compound  space group  system  method  result
Cr6FeRh  Cmmm  -  ML-r²SCAN  √⟨v_F²⟩ 2.2 ×10⁵ m/s
Ge3Fe  Cmmm  -  ML-r²SCAN  real part ε1 of the complex permittivity for 633 nm light 11
TiN(001) in contact with Ta2O5(100) (B-type pentoxide structure)  -  -  ML-r2SCAN+rVV10  equilibrium interface separation deq 2.1 Å
ThZr2  P63/mmc  -  ML-r²SCAN  imaginary part of the interband dielectric function at 3 eV 14
AlNi4Ga2  P-3m1  -  ML-r²SCAN  imaginary part of the interband dielectric function at 2 eV 11
Lu2SnTeAsCl7  R3  -  ML-r2SCAN+rVV10  in-plane (ab) electron effective mass 2.4 m₀
Sn(100) in contact with O-ended PtCoO2(0001) (delafossite structure)  -  -  ML-r2SCAN+rVV10  equilibrium interface separation deq 2.1 Å
MnVNbO6  P42nm  -  ML-r²SCAN  modulus of elasticity 239 GPa
Ra2Yb(InO3)2  C2/m  -  ML-r²SCAN  imaginary part of the interband dielectric function at 2 eV 0.8
apatite-type barium chloride phosphate  -  -  ML-r2SCAN shifted to the HSE06 gap  589 nm birefringence 0.005
Ru(0001) covered by AuSn(10-11), lattice match 2  -  -  ML-r2SCAN+rVV10  ΔΦ (AuSn relative to Ru) -0.6 eV
Hf3CoPdAu15  P4/mbm  -  ML-GGA-PBEsol  volume per atom 17 Å^3/atom
Ag4Mg8V  Pmm2  -  ML-r²SCAN  volume per atom 19 Å^3/atom
Nb12Co2Pd9Ru  Pm  -  ML-r²SCAN  hyperbolic window width 0.00 eV
Fe2Sn3  Pbcn  -  ML-r²SCAN  F_vib including zero-point energy at 600 K -185 meV atom⁻¹
Rb2MoF5  C2/c  -  ML-r2SCAN+rVV10  ρ_calc 4.2 g cm⁻³
Y3MgGe12  P4/mmm  -  ML-r²SCAN  imaginary part of the interband dielectric function at 5 eV 6.2
YHf2Ta2Bi6Ir5  Pmm2  -  ML-r²SCAN  density of states at the Fermi energy including spin-orbit interaction 0.19 per eV per atom
CsSr2LaRu4Pt4Si4Tm4  P4mm  -  ML-r²SCAN  cohesive energy 5.6 eV per atom
Im-3m W(111) on P6/mmm TiB2(0001)  -  -  ML-r2SCAN+rVV10  ΔΦ (W relative to TiB2) -1.4 eV
BaCa7Hg4Sb4As4  Cmc21  -  ML-r2SCAN+rVV10 and r2SCAN  maximum shear piezoelectric coefficient d 7 pC/N
Li3Sr2TaN4(10-1) surface  C2/c  from the bulk band edges  ML-HSE  electron affinity (EA) -0.5 eV
GdMnCu2O2S2  P21/c  -  ML-r²SCAN  ΔE to next VB (same spin) 0.00 eV
ZnAuSi  P-62m  -  ML-r²SCAN  total density of states (TDOS) at EF 0.25 per eV per atom